Surrogate-model predictions

Tellurium-vacancy-assisted migration of tellurium-site carbon in ZnTe (charge state 0) was studied in ML-predicted HSE06, where its migration barrier equals 1.95 eV.

The La(Be)–Lu(Be) center in bromellite (BeO) was studied in ML-estimated HSE06 (remark: shallow levels aren't counted), where its transition level (2+/0) above Ev equals 7.09 eV.

The Cᵢ–Coᵢ center in sapphire (Al₂O₃) was studied in ML-predicted HSE06 (remark: shallow levels aren't counted), where its transition level (7+/6+) above Ev equals 0.06 eV.

Li on Ti's site next to Mg on Ti's site in rutile TiO2 (P42/mnm) was studied in estimated HSE06 (remark: shallow levels aren't counted), where its acceptor level (0/-) below Ec equals 3.01 eV.

Within ML-predicted HSE06, the Sb(Zn)–Sn(Zn) center in ZnO is found to have a binding energy of the complex for (Sb(Zn)–Sn(Zn))[5+] from Sb(Zn)[3+] + Sn(Zn)[2+] (> 0 is attractive) of -2.3 eV.

The Mg(C)–N(C) center in 4H-SiC (P6₃mc) was studied in ML-predicted HSE06, where its binding energy of the complex for (Mg(C)–N(C))[+] from Mg(C)[0] + N(C)[+] (> 0 is attractive) equals 0.71 eV.

Cd on Al's site next to interstitial N in wurtzite AlN (P63mc) was studied in ML-HSE06, where its binding energy of the complex for (Cd(Al)–Nᵢ)[-] from Cd(Al)[-] + Nᵢ[0] (> 0 is attractive) equals 0.23 eV.

Within ML-predicted HSE06, Ti on Si's site next to a vacancy of O in ZrSiO4 (I41/amd) is found to have a binding energy of the complex for (Ti(Si)–v(O))[-] from Ti(Si)[-] + v(O)[0] (> 0 is attractive) of 0.89 eV.